Machine-learning estimates, not calculations

compound  space group  case  functional  remark  result
2H-MoS2  P63/mmc  Re on Mo's site next to interstitial Co  ML-HSE06 hybrid DFT  shallow levels aren't counted  transition level above valence band (+1/0) 0.92 eV
hexagonal gallium mononitride  -  zinc–chromium complex (Zn_Ga–Cr_i)  ML-estimated HSE06 hybrid DFT  shallow levels aren't counted  transition level above valence band (+1/0) 2.28 eV
m-zirconium oxide  -  gallium–vacancy complex (Ga_Zr–V_Zr)  ML-estimated HSE06 hybrid DFT  shallow levels aren't counted  transition level above valence band (+1/0) 0.7 eV
HfO2  Pca21  As on O's site next to Se on O's site  surrogate HSE06 hybrid DFT  shallow levels aren't counted  transition level above valence band (+1/-1) 2.86 eV
cubic BAs  F-43m  Mn on B's site next to Ta on B's site  surrogate HSE06 hybrid DFT  shallow levels aren't counted  transition level above valence band (+1/0) 1.29 eV
4H-SiC  P63mc  Se on Si's site next to Zr on Si's site  surrogate HSE06 hybrid DFT  shallow levels aren't counted  transition level above valence band (+2/+1) 1.77 eV
diamond (carbon)  -  sulfur–nitrogen complex (S_C–N_i)  ML-predicted HSE06 hybrid DFT  shallow levels aren't counted  transition level above valence band (+1/0) 3.53 eV
cubic indium sesquioxide  -  aluminum–calcium complex (Al_In–Ca_In)  estimated HSE06 hybrid DFT  shallow levels aren't counted  transition level above valence band (0/-1) 0.99 eV
α-quartz silicon(IV) oxide  No. 154  lutetium–niobium complex (Lu_Si–Nb_Si)  surrogate HSE06 hybrid DFT  shallow levels aren't counted  transition level above valence band (+2/+1) 0.18 eV
zinc blende gallium monoarsenide  -  carbon–scandium complex (C_Ga–Sc_Ga)  ML-predicted HSE06 hybrid DFT  shallow levels aren't counted  transition level above valence band (+1/-1) 1.23 eV
diamond cubic elemental silicon  No. 227  defect pair of potassium in an interstitial position and vanadium in an interstitial position  ML-predicted HSE06 hybrid DFT  shallow levels aren't counted  transition level above valence band (+1/0) 1.02 eV
wurtzite BeO  P63mc  B on Be's site next to Ga on O's site  estimated HSE06 hybrid DFT  shallow levels aren't counted  transition level above valence band (+6/+4) 0.44 eV
anatase (titanium(IV) oxide)  -  sodium–sodium complex (Na_Ti–Na_Ti)  surrogate HSE06 hybrid DFT  shallow levels aren't counted  transition level above valence band (0/-1) 1.19 eV
hexagonal germanium oxide  -  gallium–potassium complex (Ga_Ge–K_i)  ML-estimated HSE06 hybrid DFT  shallow levels aren't counted  transition level above valence band (0/-2) 5.34 eV
wurtzite aluminium nitride  -  carbon–silicon complex (C_Al–Si_Al)  ML-estimated HSE06 hybrid DFT  shallow levels aren't counted  transition level above valence band (+1/0) 3.56 eV
HfZrO4  Pc  S on O's site next to a vacancy of O, an ordered alloy  ML-estimated HSE06 hybrid DFT  shallow levels aren't counted  transition level above valence band (+8/+6) 0.8 eV
cubic scandium(III) oxide  No. 206  manganese–sodium complex (Mn_i–Na_i)  ML-predicted HSE06 hybrid DFT  shallow levels aren't counted  transition level above valence band (+5/+4) 0.75 eV
monoclinic InGaZnO4 (indium gallium zinc oxide)  No. 10  vacancy–vacancy complex (V_In–V_In), chemically ordered alloy  ML-estimated HSE06 hybrid DFT  shallow levels aren't counted  transition level above valence band (-1/-2) 1.44 eV
cubic indium monophosphide  No. 216  iron–nitrogen complex (Fe_In–N_P)  ML-predicted HSE06 hybrid DFT  shallow levels aren't counted  transition level above valence band (0/-1) 0.62 eV
alpha-Al2O3  R-3c  B on Al's site next to a vacancy of O  ML-HSE06 hybrid DFT  shallow levels aren't counted  transition level above valence band (-1/-2) 7.03 eV
tetragonal rutile tin(IV) oxide  -  hafnium–magnesium complex (Hf_Sn–Mg_Sn)  surrogate HSE06 hybrid DFT  shallow levels aren't counted  transition level above valence band (-1/-2) 1.41 eV
HfSiO4  I41/amd  Cd on Si's site next to Si on Hf's site  ML-HSE06 hybrid DFT  shallow levels aren't counted  transition level above valence band (-1/-2) 1.95 eV
fluorite calcium difluoride  -  yttrium–chromium complex (Y_Ca–Cr_i)  ML-HSE06 hybrid DFT  shallow levels aren't counted  transition level above valence band (0/-1) 9.15 eV
cubic Cu2O (dicopper oxide)  No. 224  arsenic–nitrogen complex (As_Cu–N_O)  ML-estimated HSE06 hybrid DFT  shallow levels aren't counted  transition level above valence band (0/-1) 1.92 eV